Compound	Space group	Case	Method	Remark	Result
rhombohedral CsLaS<sub>2</sub>	R-3m	(10-14) facet	ML-r2SCAN+rVV10	-	IP 4.55 eV
zinc rhodium oxide spinel	-	F replacing O	ML-r2SCAN with HSE06 band edges	further charges may be stable	(+/0) thermodynamic transition level above the valence band edge 2.16 eV